Crystal  Symmetry  Case  Theory  Remark  Result
orthorhombic Mg2Al3TiS8  Cmce, orthorhombic  -  ML-r²SCAN+rVV10  -  plasma frequency 0.45 eV
P4/mbm RbAlF4 (100) covered by Fm-3m BaF2 (110)  -  -  ML-r²SCAN+rVV10 with HSE06 band edges  -  barrier height for holes going from BaF2 to RbAlF4 0.51 eV
tetragonal La7Eu7Cu3Pt3  P4/mmm, tetragonal  -  ML-DFT-r2SCAN  -  bulk modulus K 36.2 GPa
C2/m NbAs2(001) on F-43m BN(110)  -  -  ML-r²SCAN+rVV10 with HSE06 band edges  this method failed a lab check  E_c − E_F at the interface 2.94 eV
P3N3Br3F3  Cmc21  -  ML-r²SCAN+rVV10  -  bulk modulus K 11.4 GPa
interface between Mo2B and SiGe (100)  -  -  ML-DFT-r2SCAN  -  areal energy density of the interface 1.37 J m-2
monolayer MoSe2 on RuO2(110)  -  -  ML-r²SCAN+rVV10 with HSE06 band edges  this method failed a lab check  E_c − E_F at the interface 1.40 eV
orthorhombic LaIn  Cmcm, orthorhombic  (001)-oriented surface  ML-RPBE  -  DFT (RPBE) adsorption energy for N* -1.39 eV
rhombohedral MgPtO3  R3c, rhombohedral  -  ML-DFT-r2SCAN  -  total (electronic + ionic) dielectric constant 12.2
rhombohedral Ca9La6Mo5O28  R-3, rhombohedral  -  ML-DFT-HSE06  -  high-frequency relative permittivity 4.46
Hf5Tl2B8  P-6m2  -  ML-DFT-r2SCAN  -  estimated energy gap 0.00 eV
In3Ag4Sn  I4mm  -  ML-DFT-r2SCAN  -  bulk modulus K 66 GPa